Output of a DFT surrogate for possibly hypothetical materials (not simulated directly)

compound & symmetry & case & theory & remark & transition level above valence band (+1/0) [eV] \\
\hline
Au1 Pt2 S4 & P2/m & Au_S & ML-DD-RSH-CAM & further charges may be stable & 0.4 \\
As1 La1 O1 Sr1 & R3m & O_As & ML-r²SCAN+rVV10 with HSE06 band edges & further charges may be stable & 1.4 \\
Mg3ZnTe4 & P-43m & Li on Mg's site & ML-DFT-HSE06 & further charges may be stable & 0.2 \\
As5 Li11 Ti1 & Cm & V_As & ML-DD-RSH-CAM & further charges may be stable & 1.2 \\
Bi1 Cs5 Mo4 O16 & C2/c & C_O & ML-r²SCAN with HSE06 band edges & further charges may be stable & 3.0 \\
lead(II) metavanadate (PbV2O6) & C2/m & interstitial vanadium & ML-DD-RSH-CAM & further charges may be stable & 2.4 \\
dimagnesium germanide (Mg2Ge) & Fm-3m & As_Ge & ML-DFT-HSE06 & further charges may be stable & 0.5 \\
La3 O3 Sb1 & C2/m & Cl_O & ML-r²SCAN with HSE06 band edges & further charges may be stable & 0.5 \\